Rough figures, taken from calculations and perturbed at random.

We report the approximate HSE06 impurity segregation energy (interface minus bulk In$_{0.25}$Ga$_{0.75}$N) for S in place of N at the interface of In0.25Ga0.75N on GaN(0001) (2.85×10¹⁴ per cm²) as about -0.06 eV.
For Te incorporated on the P sublattice at the In$_{0.5}$Al$_{0.5}$P-on-In$_{0.5}$Ga$_{0.5}$P(001) interface (areal density 1.55 × 10¹⁴ cm⁻²), we find the approximate r2SCAN impurity segregation energy (interface minus bulk In$_{0.5}$Al$_{0.5}$P) to be about -0.16 eV.
The value we adopt for the approximate HSE06 complex binding energy (energy cost of separating the pair) for neutral defects of a nearest-neighbor V$_{\mathrm{As}}$–Si$_{\mathrm{Ga}}$ pair in GaAs (remark: Si_Ga–v_As can rearrange into a lower defect; v_As can rearrange into a lower defect) is about 0.98 eV.
The table lists the approximate HSE06 metastable E(2+/+) - E$_{VBM}$ for a nearest-neighbor Nb$_{\mathrm{Hf}}$–C$_{\mathrm{O}}$ pair in monoclinic HfO$_2$ as 2.8 eV.
Note that the approximate HSE06 complex binding energy (energy cost of separating the pair) for neutral defects for C on B's site next to C on B's site in h-BN (P63/mmc) is -0.24 eV.
